Approximate values from a learned model for real and hypothetical materials (not simulated directly).

When Ca<sub>3</sub>GaP<sub>3</sub> (Cmce) (temperature: 300 K) is calculated with ML-r2SCAN+rVV10, the κ-weighted median phonon speed is 3.06 km/s.
When Ag<sub>2</sub>InGaS<sub>4</sub> (I-4) (temperature: 300 K) is calculated with ML-r2SCAN+rVV10, the κ-weighted median phonon speed is 1.47 km/s.
When Ba<sub>7</sub>Te<sub>2</sub>Nb<sub>4</sub>O<sub>21</sub> (R-3m) (temperature: 300 K) is calculated with ML-r²SCAN, the κ-weighted median phonon speed is 2.32 km/s.
We ran ML-r²SCAN on Tl<sub>3</sub>InSb<sub>2</sub>Te<sub>2</sub>Se<sub>4</sub> (P3m1) (temperature: 300 K) and found that its κ-weighted median phonon speed is 1.205 km/s.
We ran ML-r2SCAN+U on EuNiF<sub>5</sub> (C2/c) (temperature: 300 K) and found that its κ-weighted median phonon speed is 2.48 km/s.
We ran ML-r2SCAN+U on MnCrO(PO<sub>4</sub>) (P-1) (temperature: 300 K) and found that its κ-weighted median phonon speed is 3.65 km/s.
When AgZn<sub>2</sub>CrO<sub>4</sub> (I-42m) (temperature: 300 K) is calculated with ML-r²SCAN, the κ-weighted median phonon speed is 2.19 km/s.
We ran ML-r2SCAN+rVV10 on MnIn<sub>2</sub>Se<sub>2</sub>S<sub>2</sub> (C2) (temperature: 300 K) and found that its κ-weighted median phonon speed is 1.88 km/s.
We ran ML-r²SCAN on strontium nitride hydride (Sr<sub>2</sub>NH) (Fd-3m) (temperature: 300 K) and found that its κ-weighted median phonon speed is 2.63 km/s.
When Nb(S2)(P2S6) (Cmce) (at 300 K) is calculated with ML-r2SCAN+rVV10, the κ-weighted median phonon speed is 2.21 km/s.
We ran ML-r2SCAN+rVV10 on AgAuGeSe<sub>4</sub> (P1) (temperature: 300 K) and found that its κ-weighted median phonon speed is 1.38 km/s.
We ran ML-r²SCAN on BaSi<sub>7</sub>P<sub>10</sub> (P1) (temperature: 300 K) and found that its κ-weighted median phonon speed is 2.94 km/s.
We ran ML-r²SCAN on BaBiVO<sub>5</sub> (P3m1) (temperature: 300 K) and found that its κ-weighted median phonon speed is 1.87 km/s.
When ZnBi<sub>2</sub> (Pna2<sub>1</sub>) (temperature: 300 K) is calculated with ML-r²SCAN, the κ-weighted median phonon speed is 1.206 km/s.
We ran ML-r2SCAN+rVV10 on SrAuScS<sub>2</sub>Se (Cmcm) (temperature: 300 K) and found that its κ-weighted median phonon speed is 1.89 km/s.
We ran ML-r²SCAN on KCd<sub>4</sub>TaO<sub>7</sub> (P6<sub>3</sub>mc) (temperature: 300 K) and found that its κ-weighted median phonon speed is 1.87 km/s.
We ran ML-r2SCAN+rVV10 on Cu<sub>2</sub>SiAsPS<sub>6</sub> (Pmn2<sub>1</sub>) (temperature: 300 K) and found that its κ-weighted median phonon speed is 2.43 km/s.
We ran ML-r²SCAN on Ho<sub>4</sub>Al<sub>2</sub>O<sub>9</sub> (P2<sub>1</sub>/m) (temperature: 300 K) and found that its κ-weighted median phonon speed is 2.87 km/s.
We ran ML-r²SCAN on Sr<sub>2</sub>Li<sub>3</sub>Mg<sub>3</sub>Si<sub>2</sub>N<sub>7</sub> (P2<sub>1</sub>/c) (temperature: 300 K) and found that its κ-weighted median phonon speed is 4.15 km/s.
When MgAl2TeS6 (C2/c) (at 300 K) is calculated with ML-r²SCAN, the κ-weighted median phonon speed is 2.67 km/s.
We ran ML-r²SCAN on Zn<sub>2</sub>Sn<sub>3</sub>O<sub>8</sub> (P6<sub>3</sub>mc) (temperature: 300 K) and found that its κ-weighted median phonon speed is 2.92 km/s.
When SrZn3O4 (Cmmm) (at 300 K) is calculated with ML-r²SCAN, the κ-weighted median phonon speed is 2.93 km/s.
When boron phosphide (BP) (Pa-3) (temperature: 300 K) is calculated with ML-r²SCAN, the κ-weighted median phonon speed is 6.15 km/s.
When CuBe<sub>2</sub>MnSe<sub>4</sub> (P-42<sub>1</sub>m) (temperature: 300 K) is calculated with ML-r²SCAN, the κ-weighted median phonon speed is 2.27 km/s.